Estimated by a model fitted to DFT

Within ML-HSE06, the Cd_Ga-Nb_Ga complex in InGaZnO4 (P2/m) (an ordered alloy) (remark: shallow levels aren't counted) is found to have a ε(+2/+1) − E_V of 0.02 eV. Within ML-HSE06, the Ag_Si-Y_Si pair in 4H-SiC (P63mc) (remark: shallow levels aren't counted) is found to have an energy of the -2/-3 transition below the conduction band bottom of 1.04 eV. A complex of Cd in place of one Ga atom and a Sr atom occupying a Ga site in wurtzite GaN (P63mc) was studied in ML-HSE06 (remark: shallow levels aren't counted), where its thermodynamic charge transition level (0/-1) from the valence band equals 0.62 eV. Within ML-r2SCAN, Ti in interstitial configuration with charge 0 in zinc-blende CdTe is found to have a rate-limiting migration barrier of 0.89 eV. Within ML-estimated HSE06, Se at a site normally held by P and one H atom in an interstitial position on neighbouring sites in zinc-blende GaP (remark: shallow levels aren't counted) is found to have a position of the +2/0 level above the VBM of 0.66 eV. Within ML-estimated HSE06, Na replacing an Al atom next to substitutional S on the N sublattice in wurtzite AlN (P63mc) (remark: shallow levels aren't counted) is found to have a transition level above valence band (+2/+1) of 0.22 eV. Within ML-HSE06, substitutional Hf on the Si sublattice paired with Sc substituting for Si in alpha-quartz SiO2 (P3221) (remark: shallow levels aren't counted) is found to have a +1/0 level relative to the VBM of 0.63 eV. Cl on the S site next to Si on the Zn site in cubic ZnS was studied in estimated HSE06, where its defect-pair binding energy for Cl_S(+1) + Si_Zn(+2) → Cl_S–Si_Zn(+3) equals -1.24 eV.